Estimated by a model fitted to DFT

When body-centered cubic niobium(100) on monoclinic yttrium disilicate (010) is calculated with ML-estimated r2SCAN+rVV10 (remark: this method failed a lab check: work of separation), the W_sep is 1.77 J m⁻². We ran ML-estimated r2SCAN+rVV10 on cubic LiZn(110) on rhombohedral RbHoSe2(10-14) (remark: this method failed a lab check: work of separation) and found that its W_sep is 0.81 J m⁻². When Pnma PtSi(101) on Cmcm NiB(111) is calculated with ML-estimated r2SCAN+rVV10, the W_sep is 2.46 J m⁻². We ran ML-estimated r2SCAN+rVV10 on tetragonal copper dialuminide (101) on orthorhombic iron diphosphide (010) (remark: this method failed a lab check: work of separation) and found that its W_sep is 2.11 J m⁻². When tetragonal CoPt(001) on cubic germanium(110) is calculated with ML-estimated r2SCAN+rVV10 (remark: this method failed a lab check: work of separation), the W_sep is 3.53 J m⁻². When tetragonal pentatantalum trisilicide (110) on body-centered cubic lithium(100) is calculated with ML-estimated r2SCAN+rVV10, the W_sep is 2.38 J m⁻². When 3R-CuCrO2(1-102) on rhombohedral thallium bismuth sulfide (0001) is calculated with ML-estimated r2SCAN+rVV10, the W_sep is 0.4 J m⁻². We ran ML-estimated r2SCAN+rVV10 on P6/mmm FeSn(20-21) on Pnma Cr3C2(001) and found that its W_sep is 3.27 J m⁻². We ran ML-estimated r2SCAN+rVV10 on the zircon-structured yttrium orthovanadate (110)–copper(001) interface (remark: this method failed a lab check: a work of adhesion's change between two substrates) and found that its W_sep is 0.85 J m⁻². We ran ML-estimated r2SCAN+rVV10 on the boron nitride (110) (zinc blende type)–CuZn(110) interface (remark: this method failed its lab check) and found that its W_sep is 1.07 J m⁻². When R-3c Ti2O3(01-12) on C2/c SnNb2O6(100) is calculated with ML-estimated r2SCAN+rVV10 (remark: this method failed a lab check: work of separation), the W_sep is 1 J m⁻². We ran ML-estimated r2SCAN+rVV10 on orthorhombic CaTi2O4(021) on orthorhombic Nb3B4(001) and found that its W_sep is 3.18 J m⁻².